A fitted model's guesses (not first-principles results).

AgGaSiTe<sub>4</sub> (I-4, No. 82)
functional: ML-r2SCAN+rVV10 and r2SCAN
maximum piezoelectric strain constant in shear: 6.0 pC/N